A fitted model's guesses for real and hypothetical materials (not first-principles results)

When HfTiNi$_{2}$As$_{4}$ (Pnma) is calculated with ML-r2SCAN+rVV10, the bulk modulus is 140 GPa.